Calculated results with some random noise added

corundum (Al2O3), nearest-neighbor C_Al–C_Al pair / approximate HSE06 hybrid DFT / (+3/+2) thermodynamic transition level below the conduction band edge 8.1 eV
hexagonal La2O3 (P-3m1), N on O's site next to a vacancy of O / approximate HSE06 hybrid DFT (remark: a level of N_O–v_O may be missing) / (−1/−2) thermodynamic transition level below the conduction band edge 0.39 eV
rhombohedral LaAlO3 (R-3c), Mg on Al's site next to Sr on La's site / approximate HSE06 hybrid DFT (remark: the host may rearrange around Mg_Al–Sr_La(+2); the host may rearrange around Mg_Al–Sr_La(+1)) / (+2/+1) thermodynamic transition level below the conduction band edge 5.31 eV
monoclinic ZrO2 (P2_1/c, #14), nearest-neighbor La_Zr–Sc_Zr pair / approximate HSE06 hybrid DFT (remark: the host may rearrange around La_Zr–Sc_Zr(+1); a lower state of La_Zr–Sc_Zr(+1) may be missing; the host may rearrange around La_Zr–Sc_Zr(0)) / donor ionization energy (+1/0) 4.22 eV